Approximate values from a learned model:

Within ML-r2SCAN+rVV10, a-SiInGaMgOx (Si:In:Ga:Mg = 34:30:19:17) (remark: a learned potential made the glass) is found to have a density of 4.42 g/cm³. The (13-1) surface of GeNbO4 (space group Cc) (from the bulk band edges) was studied in ML-r2SCAN+U, where its ionization energy equals 6.85 eV. monolayer HfS2 on NbSe2 was studied in ML-r2SCAN+rVV10, where its unrelaxed work of separation equals 0.26 J/m². amorphous Hf67Si26Al7 oxynitride with 72% N was studied in ML-r2SCAN+rVV10 (remark: a learned potential made the glass), where its formation energy equals -2.05 eV/atom. Within ML-r2SCAN+rVV10, the (001) surface of CsZnBi (space group P4/nmm) is found to have a surface energy of 0.14 J/m2. tetragonal BeGeTeO6 (space group P4_2nm, tetragonal) was studied in ML-hybrid DFT (HSE06), where its estimated band gap equals 3.55 eV. Within ML-HSE06 with spin-orbit coupling where it matters, averaged at 300 K, over all directions, monoclinic Hg7Cd2ZnC14N16 (space group Cm, monoclinic) is found to have a mean hole mass in HSE06 of 1.51 mₑ. a film of tetragonal Ba4As2O(001) on vacancy-ordered double perovskite Cs2ZrCl6(100) was studied in ML-r2SCAN+rVV10 with HSE06 band edges, where its valence offset (film less substrate) equals 3.89 eV. monoclinic CuScTe2 (space group P2_1/c, monoclinic) was studied in ML-DFT (r2SCAN), where its bulk modulus equals 44.3 GPa. Within ML-DFT (r2SCAN), orthorhombic Sc3BC3 (space group Cmcm, orthorhombic) is found to have an energy of formation of -0.70 eV/atom. Within ML-DD-RSH-CAM, a Sb atom occupying a Si lattice site in β-Mg2Si (remark: further charges may be stable) is found to have a transition level above valence band (+1/0) of 0.58 eV. Within ML-DFT (r2SCAN), a (1-32) slab of triclinic Zr2Gd3Ce3Te2Se2 (space group P1, triclinic) is found to have a work function of 3.03 eV.